Surrogate-model predictions

| crystal | method | remark | work of separation [J/m²] |
|---|---|---|---|
| monoclinic MoTe₂ (001)/hexagonal Cd (10-11) | surrogate r2SCAN+rVV10 | - | 0.76 |
| orthorhombic Sr₂Ge (001)/orthorhombic SrCaSn (001) | surrogate r2SCAN+rVV10 | - | 1.36 |
| tetragonal NbAs (001)/cubic LaRu₂ (100) | surrogate r2SCAN+rVV10 | - | 3.88 |
| cubic CoSi (110)/tetragonal SrS₂ (001) | surrogate r2SCAN+rVV10 | this method failed a lab check: work of separation | 1.94 |
| Pd (001)/In₂O₃ (11−20) (corundum type) | surrogate r2SCAN+rVV10 | this method failed a lab check: a work of adhesion's change between two substrates | 1.65 |
| hexagonal Ho (0001)/cubic TiN (100) | surrogate r2SCAN+rVV10 | - | 2.45 |
| P-31m SrSb2O6(10-12) on I-4 Cu2ZnSnS4(100) | surrogate r2SCAN+rVV10 | - | 1.03 |
| cubic GdSb (100)/cubic NdSe (100) | surrogate r2SCAN+rVV10 | - | 1.61 |
| cubic PdGa (111)/orthorhombic FeAs₂ (001) | surrogate r2SCAN+rVV10 | this method failed a lab check: work of separation | 2.52 |
| P63/mmc NiAs(10-10) on R-3m RbLuSe2(10-14) | surrogate r2SCAN+rVV10 | this method failed a lab check: work of separation | 0.51 |
| hexagonal LaCu₂ (10-11)/cubic ThP (100) | surrogate r2SCAN+rVV10 | - | 1.65 |
| cubic MgO (100)/cubic LaP (100) | surrogate r2SCAN+rVV10 | - | 0.57 |